Output of a DFT surrogate for real and hypothetical materials:

With ML-r2SCAN meta-GGA, we obtain for Sr6YGa(BO3)6 (R-3) (at 300 K) a lattice thermal conductivity of 2.17 W/(m K).
With ML-r2SCAN meta-GGA, we obtain for Ra2Al2O5 (P21/c, monoclinic) (at 300 K) a lattice thermal conductivity of 1.68 W/(m K).